Calculated results with some random noise added

approximate HSE06 run on sapphire (Al2O3), Ca_Al-Ca_Al pair (remark: the host may rearrange around Ca_Al–Ca_Al(+1)) finished: binding energy (positive if they attract) (Ca_Al(0) + Ca_Al(+1) → Ca_Al–Ca_Al(+1)) = 1.19 eV
approximate HSE06 run on wurtzite GaN (P63mc), single Ga vacancy adjacent to S occupying one N site (remark: S_N–v_Ga can rearrange into a lower defect) finished: neutral binding energy = 3.63 eV
approximate HSE06 run on HfO2 (Pca21), Ti-on-Hf substitution as a nearest neighbour of Mg occupying one Hf site (remark: the host may rearrange around Mg_Hf–Ti_Hf(0); the host may rearrange around Mg_Hf(0)) finished: binding energy of the 0 complex = 0.89 eV
approximate HSE06 run on monoclinic ZrO2 (P21/c), complex of a single Ga atom replacing Zr and substitutional C on the O site at nearest-neighbour separation (remark: the host may rearrange around C_O–Ga_Zr(+5); C_O–Ga_Zr(+5) may not be converged; C_O(+6) may not be converged) finished: binding energy of the +5 complex = 2.49 eV
approximate HSE06 run on Hf0.5Zr0.5O2 in hafnia's polar orthorhombic form, with Hf and Zr in alternate (001) planes, Sr on Hf's site next to Ti on Hf's site (remark: the host may rearrange around Sr_Hf–Ti_Hf(0)) finished: binding energy (positive if they attract) (between neutral defects) = 0.75 eV
approximate r2SCAN run on rutile GeO2, interstitial C atom in charge state +2 finished: migration barrier (in all three dimensions) = 3.01 eV
approximate HSE06 run on 3C-SiC, single N atom replacing C as a nearest neighbour of Al on the Si sublattice (remark: Al_Si(0) may not be converged) finished: binding energy for all-neutral constituents = 2.9 eV
approximate HSE06 run on silicon, single Zn atom replacing Si and the Cr interstitial on neighbouring sites finished: binding energy (positive if they attract) (between neutral defects) = 2.45 eV